Surrogate-model predictions

* R-3m Sr2NI(10-14) on R-3m RbYS2(10-14): ML-estimated r2SCAN+rVV10 ideal work of separation (W_sep) 1.02 J m-2
* Al₃Sc(111)/TaN-terminated Ta₂N(1̄21̄1) interface: ML-estimated r2SCAN+rVV10 (remark: this method has passed no lab check, and failed one on pairs that react) separation work 3.09 J m-2
* Fm-3m Rh(111) on Immm Sr2PdO3(001): ML-estimated r2SCAN+rVV10 (remark: this method failed a lab check: work of separation) ideal work of separation (W_sep) 1.1 J m-2
* P6₃/mmc AuSn(101̄0)/Pm3̄m Rb₃AuO(100) interface: ML-estimated r2SCAN+rVV10 (remark: this method failed a lab check: work of separation) ideal work of separation (W_sep) 0.84 J m-2
* Pm3̄m MgPd(110)/P6/mmm BaAg₅(112̄1) interface: ML-estimated r2SCAN+rVV10 ideal work of separation (W_sep) 1.79 J m-2
* Fd3̄m ZrW₂(110)/P6₃mc GaN(112̄0) interface: ML-estimated r2SCAN+rVV10 (remark: this method failed a lab check: work of separation) ideal work of separation (W_sep) 3.29 J m-2
* I4/mmm ZrH₂(101)/P6₃/mmc Mo₂GaC(101̄2) interface: ML-estimated r2SCAN+rVV10 ideal work of separation (W_sep) 2.61 J m-2
* Fm-3m Au(100) on F-43m ZnS(100): ML-estimated r2SCAN+rVV10 (remark: this method failed a lab check: work of separation) ideal work of separation (W_sep) 1.03 J m-2
* Pm3̄m LuMg(110)/Fm3̄m RaF₂(111) interface: ML-estimated r2SCAN+rVV10 (remark: this method failed a lab check: work of separation) ideal work of separation (W_sep) 0.94 J m-2
* P2₁/m NbSe₃(101̄)/Fm3̄m ThO₂(111) interface: ML-estimated r2SCAN+rVV10 (remark: this method failed a lab check: work of separation) ideal work of separation (W_sep) 0.37 J m-2
* Cmcm ZrSi(111) on F-43m ZnS(100): ML-estimated r2SCAN+rVV10 (remark: this method failed a lab check: work of separation) ideal work of separation (W_sep) 1.04 J m-2
* F4̄3m GaP(110)/Pnma Ca₃SiO(001) interface: ML-estimated r2SCAN+rVV10 ideal work of separation (W_sep) 1.29 J m-2
* P6/mmm ZrB₂(0001)/Fm3̄m Al(110) interface: ML-estimated r2SCAN+rVV10 ideal work of separation (W_sep) 3.65 J m-2
* R3̄m PtCoO₂(112̄0)/Fm3̄m NaBr(110) interface: ML-estimated r2SCAN+rVV10 (remark: this method failed a lab check: work of separation) ideal work of separation (W_sep) 0.68 J m-2
* Fm3̄m NaCl(110)/R3c BiAlO₃(112̄0) interface: ML-estimated r2SCAN+rVV10 ideal work of separation (W_sep) 1 J m-2
* P2₁/c MoO₂(010)/Pm3̄m ZrIr₃(111) interface: ML-estimated r2SCAN+rVV10 ideal work of separation (W_sep) 2.77 J m-2